Neural-network predictions for known or invented materials (not calculations)

We ran ML-PBEsol on SrAu$_2$P$_4$ (Cccm, no. 66) and found that its bulk modulus B$_0$ is 63 GPa.
We ran ML-r2SCAN on Dy2Zr2O7 (Fd-3m) and found that its valence-band hole effective mass is 1.37 m0.
We ran ML-HSE06+SOC on In0.125Al0.875P/GaAs0.125P0.875 on GaAs0.375P0.625(001) (remark: this method failed a lab check) and found that its valence band offset ΔE$_v$ (positive if lower in GaAs$_{0.125}$P$_{0.875}$) is -0.61 eV.
When SrAu2SnS4 (I222) (at 300 K) is calculated with ML-r2SCAN, the monoisotopic lattice thermal conductivity is 0.95 W/(m K).
We ran ML-r²SCAN+U on AcScNpO6 (P-31c) (remark: without LO-TO splitting) and found that its ω$_{max}$(Γ) is 693 cm-1.
We ran ML-r2SCAN on Pd17Te15 (P4/mmm) and found that its G is 21.2 GPa.
We ran ML-r²SCAN+rVV10 on Pn$\bar{3}$m cuprous oxide (110) with a P6$_3$/m silicon nitride (10$\bar{1}$0) overlayer, coincidence cell 2 (remark: this method failed a lab check) and found that its separation work is 2.38 J m⁻².
When amorphous Al62Si35Y3 oxide is calculated with ML-r2SCAN (remark: a learned potential made the glass), the formation energy is -3.06 eV per atom.
When In0.5625Ga0.4375As/Al0.625Ga0.375Sb on InAs0.8125P0.1875(110) is calculated with ML-HSE06+SOC (remark: this method failed a lab check), the conduction band offset ΔE$_c$ (positive if lower in In$_{0.5625}$Ga$_{0.4375}$As) is 1.26 eV.
When the Ta$_3$BBi$_2$(010) surface (Cmcm, no. 63) is calculated with ML-r2SCAN, the work function φ is 4.06 eV.
We ran ML-r²SCAN with HSE06's shift on Ge$_{24}$As$_{28}$Te$_{32}$S$_{16}$ glass (remark: a learned potential made the glass; this method failed a lab check) and found that its estimated E$_g$ (Tauc) is 0.76 eV.
We ran ML-r²SCAN+rVV10 on a film of magnesium(0001) on Ga-terminated 211 MAX-type Ti$_2$GaC(0001) (remark: this method failed a lab check) and found that its ideal work of separation (W$_{sep}$) is 1.87 J m⁻².
When the Y$_2$CuSn$_3$(010) surface (Fmmm, no. 69) is calculated with ML-PBEsol, the work function φ is 3.89 eV.
When the a-SiO$_2$/a-HfO$_2$ interface with Ca–Na oxide interlayer (cation ratio 50:50) is calculated with ML-r2SCAN (remark: a learned potential made the glass; this method failed a lab check; the HfO2 is largely crystalline), the V$_{th}$ shift is -1.264 V.
We ran ML-r²SCAN+rVV10 on I$\bar{4}$2m copper cadmium germanium selenide (001) with a P4/mmm titanium aluminide (110) overlayer (remark: this method failed a lab check) and found that its separation work is 1.97 J m⁻².
When Cs$_8$Ga$_{27}$As$_{19}$ (R3, no. 146) is calculated with ML-HSE06, the estimated VBM–CBM gap is 0.77 eV.
We ran ML-r2SCAN on Rb$_2$Na$_2$SiO$_4$ (Pbca, no. 61) and found that its valence-band hole effective mass is 13.8 m0.
We ran an ML model of a dielectric-dependent hybrid+SOC on AgNbO3/SrSn0.5Ti0.5O3 on BaHf0.25Ti0.75O3(001) (remark: this method failed a lab check) and found that its conduction band offset ΔE$_c$ (positive if lower in AgNbO$_3$) is 1.73 eV.
When Te$_2$O$_3$F (C2, no. 5) is calculated with ML-r²SCAN+U, the estimated VBM–CBM gap is 3.12 eV.
When P6$_3$/mmc tungsten diselenide (0001) with a C2/m cobalt monogermanide (100) overlayer is calculated with ML-r²SCAN+rVV10 (remark: this method failed a lab check), the separation work is 0.65 J m⁻².
We ran ML-r²SCAN+rVV10 on a dilute Ga solute in C (P6$_3$/mmc, no. 194) and found that its impurity solution energy relative to its pure element is 6.91 eV.
When Nb$_{10}$V$_3$Ru$_2$Se$_{20}$ (P$\bar{6}$2m, no. 189) is calculated with ML-r2SCAN, the G is 60 GPa.
When TmMo$_5$RuW$_{11}$ (Cm, no. 8) is calculated with ML-r2SCAN, the resistivity ρ at 300 K is 20.7 μΩ·cm.
When Ca3AuMg (Pmmn) is calculated with ML-r2SCAN, the plasma frequency ω$_p$ is 3.65 eV.